Approximate values from a learned model for materials that may not exist (not calculations):

1. Mn2As5O16 in C2/m: ML-r2SCAN+U electron effective mass 5.8 electron masses
2. MnInO4 in Cmcm: ML-r2SCAN+U electron effective mass 3.0 electron masses
3. Ca3Ta12In2Ga4O42 in P-1: ML-r2SCAN+U electron effective mass 1.69 electron masses
4. MoP3OS2Cl7 in Pc: ML-r2SCAN+U+rVV10 electron effective mass 9.2 electron masses
5. AlRhO3 in R3c: ML-DFT-r2SCAN electron effective mass 2.29 electron masses
6. CaSeO4·2H2O in C2/c: ML-r2SCAN+rVV10 electron effective mass 0.60 electron masses
7. Ge7Cl2F12 in P-6: ML-DFT-r2SCAN electron effective mass 1.79 electron masses
8. Li2MnGeO4 in P1: ML-r2SCAN+U electron effective mass 0.49 electron masses
9. KAcTiO4 in P2_1/m: ML-r2SCAN+rVV10 electron effective mass 0.78 electron masses
10. K2RbCdO4 in Imm2: ML-r2SCAN+U electron effective mass 5.0 electron masses
11. HfNb3(PS4)6 in R3: ML-DFT-r2SCAN electron effective mass 4.7 electron masses
12. BaCaCdO2Br2 in Cm: ML-DFT-r2SCAN electron effective mass 0.42 electron masses